A fitted model's guesses for materials that may not exist.

Cd₁₅V₉O₃₂ (C2/m, no. 12), neutral missing O atom, O-rich by ML-r2SCAN meta-GGA -> formation enthalpy 3.59 eV
YN₂In (I2₁3, no. 199), neutral missing N atom, N-rich by ML-r2SCAN meta-GGA -> formation enthalpy 1.48 eV
PbCrO3 (Cmcm), neutral Cr vacancy, Cr-rich by ML-r2SCAN meta-GGA -> formation enthalpy 7.16 eV
AgHg₂ (P6₃/mmc, no. 194), neutral missing Hg atom, Hg-rich by ML-r2SCAN meta-GGA -> formation enthalpy 0.13 eV
Fr₄TcO₅ (I4, no. 79), neutral missing Fr atom, Fr-rich by ML-r2SCAN meta-GGA -> formation enthalpy 1.53 eV
Hg₂ZnO₃ (P2₁/c, no. 14), neutral missing Hg atom, Hg-rich by ML-r2SCAN meta-GGA -> formation enthalpy 2.81 eV
Ba2ZrSi2O6(SO4) (Pnma), neutral O vacancy, O-rich by ML-r2SCAN meta-GGA -> formation enthalpy 3.67 eV
Y2CdS4 (Fd-3m), neutral S vacancy, S-rich by ML-r²SCAN+D4 -> formation enthalpy 3.79 eV
Ta₂SnRu₆ (Immm, no. 71), neutral missing Ta atom, Ta-rich by ML-r2SCAN meta-GGA -> formation enthalpy 3.29 eV
TlSc₃O₅ (Cmcm, no. 63), neutral missing O atom, O-rich by ML-r2SCAN meta-GGA -> formation enthalpy 5.52 eV
Co2VGa (Fm-3m), neutral Ga vacancy, Ga-rich by ML-r2SCAN meta-GGA -> formation enthalpy 3.36 eV
Zr₁₅Au₂Hg₂Sb (R3̄m, no. 166), neutral missing Zr atom, Zr-rich by ML-r²SCAN+rVV10 -> formation enthalpy 1.74 eV
Ac9GdHfN8 (Pmmm), neutral N vacancy, N-rich by ML-r2SCAN meta-GGA -> formation enthalpy 3.10 eV
Cs₇Rb₂OTe (Cmcm, no. 63), neutral missing Cs atom, Cs-rich by ML-r2SCAN meta-GGA -> formation enthalpy 0.82 eV
Fe₂Al₃Si (Fd3̄m, no. 227), neutral missing Si atom, Si-rich by ML-r2SCAN meta-GGA -> formation enthalpy 1.60 eV
Li2CdSr (Fm-3m), neutral Cd vacancy, Cd-rich by ML-r2SCAN meta-GGA -> formation enthalpy 0.85 eV
SrRu2O6 (P-31m), neutral O vacancy, O-rich by ML-r2SCAN meta-GGA -> formation enthalpy 3.27 eV
Mg₁₅V₉O₃₂ (C2/m, no. 12), neutral missing O atom, O-rich by ML-r2SCAN meta-GGA -> formation enthalpy 5.18 eV
Zn9Hg4Te11Se2 (I-4), neutral Te vacancy, Te-rich by ML-r²SCAN+rVV10 -> formation enthalpy 2.01 eV
Na7Ta12O24 (P-1), neutral O vacancy, O-rich by ML-r2SCAN meta-GGA -> formation enthalpy 5.61 eV
CaGeS2 (Pmc21), neutral S vacancy, S-rich by ML-r2SCAN meta-GGA -> formation enthalpy 2.46 eV
Sc₂Zn₂Sb (P4/mbm, no. 127), neutral missing Sc atom, Sc-rich by ML-r2SCAN meta-GGA -> formation enthalpy 2.00 eV
Ba₄Cu₂NiTe₁₈Pb₂ (P2₁2₁2₁, no. 19), neutral missing Te atom, Te-rich by ML-r2SCAN meta-GGA -> formation enthalpy 0.38 eV
TmInTe₃ (R3m, no. 160), neutral missing Te atom, Te-rich by ML-r²SCAN+rVV10 -> formation enthalpy 1.79 eV